GaN covered by amorphous La0.6Nb0.4O1.9 | ML-r2SCAN with hybrid band edges (remark: a learned potential made the glass; this method failed a lab check) | electron barrier 1.49 eV